Machine-learning estimates, not calculations

| formula | space group | case | functional | remark | result |
|---|---|---|---|---|---|
| HfZrO4 | Pc | Al on Hf's site next to Sb on Hf's site, an ordered alloy | ML-estimated HSE06 | - | pair binding energy (positive if bound) for neutral defects 3.58 eV |
| cubic yttrium(III) oxide | Ia-3 | La_Y–F_O center | estimated HSE06 | shallow levels aren't counted | charge-state transition level (-/2-) under the CBM 0.04 eV |
| zinc(II) oxide (ZnO) | - | Cl_i–Na_Zn center | ML-HSE06 | - | pair binding energy (positive if bound) for Na_Zn[-] + Cl_i[+] → (Na_Zn–Cl_i)[0] 0.92 eV |
| β-silicon nitride | - | P_N–Ge_Si center | ML-estimated HSE06 | - | pair binding energy (positive if bound) for Ge_Si[0] + P_N[2+] + h⁺ → (Ge_Si–P_N)[3+] 0.87 eV |
| theta-Al2O3 | C2/m | P on Al's site next to interstitial vanadium (V, which isn't a vacancy) | ML-predicted HSE06 | - | pair binding energy (positive if bound) for P_Al[2+] + vanadium_i[2+] → (P_Al–vanadium_i)[4+] -1.57 eV |
| m-hafnium dioxide | - | Y_Hf–Te_O center | ML-estimated HSE06 | - | pair binding energy (positive if bound) for Fermi level at the conduction band minimum 0.16 eV |
| 3C-SiC | F-43m | Ge on Si's site next to a vacancy of Si | ML-HSE06 | shallow levels aren't counted | charge-state transition level (0/-) referenced to the VBM 1.42 eV |
| indium(III) phosphide (InP) | - | C_In–As_In center | ML-estimated HSE06 | - | pair binding energy (positive if bound) for As_In[0] + C_In[+] → (As_In–C_In)[+] 0.65 eV |